* InxGa1−xAs (x = 0.5625)/Al0.6875Ga0.3125As0.625P0.375 (substrate: GaAs(001)): ML-HSE06+SOC (remark: this method failed a lab check) CBM of Al0.6875Ga0.3125As0.625P0.375 relative to In0.5625Ga0.4375As 0.5 eV
* AlAs/Ge1−xSnx (x = 0.09375) (substrate: Ge(110)): ML-HSE06+SOC (remark: this method failed a lab check) CBM of Ge0.90625Sn0.09375 relative to AlAs -0.1 eV
* Hg0.125Mg0.875S0.5625Te0.4375/Hg0.3125Mg0.6875S0.875Te0.125 on InP(001): ML-HSE06+SOC (remark: this method failed a lab check) CBM of Hg0.3125Mg0.6875S0.875Te0.125 relative to Hg0.125Mg0.875S0.5625Te0.4375 -0.6 eV
* In0.5625Ga0.4375As0.0625Sb0.9375/In0.0625Al0.9375As0.1875Sb0.8125 (substrate: In0.125Al0.875Sb(001)): ML-HSE06+SOC (remark: this method failed a lab check) CBM of In0.0625Al0.9375As0.1875Sb0.8125 relative to In0.5625Ga0.4375As0.0625Sb0.9375 0.6 eV